In place of calculations or measurements, all entries below give a machine-learned model's estimate of what the named method would yield. Some random noise has been added.

If surrogate HSE06 is used for an In-on-Ge substitution complexed with a La-on-Si substitution (In_{Ge}–La_{Si}) in zincblende Si0.5Ge0.5 (ordered alloy), the resulting association energy (positive = bound) for neutral pair from neutral constituents is 0.6 eV.
Using surrogate HSE06, we find that the binding energy (positive if they attract) (between neutral defects) for the complex formed by interstitial vanadium and substitutional Sb in elemental silicon-I is 0.46 eV.
Next is titanium at an interstitial site bound to a complex of one vacancy and one As on adjoining lattice sites in diamond cubic Si (Fd-3m) (remark: all defects neutral), where surrogate HSE06 puts the interstitial trapping energy at about 2.95 eV.
The surrogate HSE06 result for the binding energy E_b (isolated defects minus complex) for neutral pair from neutral constituents of a vacancy of Si next to Se on Ge's site in zinc-blende SiGe (F-43m, an ordered alloy) is about 2.84 eV.
Estimated binding energy Eb (isolated defects minus complex) for neutral pair from neutral constituents for substitutional tin paired with substitutional tin in Si-I (surrogate HSE06): 0.1 eV.
For reference, the surrogate HSE06 cumulative binding energy for a cluster of two Sn and two Ga substituted next to a vacancy in diamond cubic silicon (remark: all defects neutral) is 4.5 eV.
Within surrogate HSE06, the cumulative binding energy for a monovacancy with two Se and one In substituted in its first shell in elemental silicon-I (remark: all defects neutral) comes to 6.99 eV.
For one ruthenium atom in an interstitial position held at a monovacancy with three In substituted in its first shell in silicon-I (remark: all defects neutral), the incremental interstitial binding energy expected from surrogate HSE06 is about 2.0 eV.
With exchange and correlation described by surrogate HSE06, the pairing energy for neutral pair from neutral constituents (positive = bound) for a pair made of interstitial carbon and a phosphorus atom occupying a germanium lattice site in zinc-blende SiGe (F-43m, chemically ordered alloy) is 1.9 eV.
Surrogate HSE06 association energy (> 0 is attractive) for neutral defects for the Ga–Na complex (Ga_{Ge}–Na_{i}) in α-germanium: 1.31 eV.
For reference, the surrogate HSE06 E<sub>b</sub> (positive = bound) for neutral defects for Si on a lattice site adjacent to W on a lattice site in germanium is 0.35 eV.
For the Ni$_{i}$–O$_{Ge}$ complex in diamond-cubic germanium, the surrogate HSE06 pairing energy (energy released on pairing) for neutral pair from neutral constituents is 1.7 eV.
With exchange and correlation described by surrogate HSE06, the binding energy (positive if they attract) (between neutral defects) for an Ag dopant on a Si site next to a F dopant on a Ge site in zinc-blende GeSi (ordered alloy) is about 2.6 eV.
We report the surrogate HSE06 overall binding energy for a vacancy with one Sn and one N on neighbouring lattice sites in diamond-cubic Ge (remark: all defects neutral) as about 2.6 eV.
The surrogate HSE06 prediction for the incremental interstitial binding energy of a single Sb2V defect in Si after capturing the chromium interstitial (remark: all defects neutral) is about 2.3 eV.
The surrogate HSE06 number for the incremental interstitial binding energy of one hafnium atom in an interstitial position trapped by the vacancy-centred N3V cluster in Si (elemental silicon) (remark: all defects neutral) is about 2.5 eV.
If you need the binding energy (positive if they attract) (between neutral defects) for a substitutional N dopant adjacent to a substitutional Si dopant in Ge (germanium), surrogate HSE06 gives about 0.4 eV.
The value we adopt for the surrogate HSE06 complex binding energy (neutral pair from neutral constituents, energy cost of separating the pair) of Cd on Ge's site next to interstitial W in zinc-blende SiGe (F-43m, an ordered alloy) is about 1.9 eV.
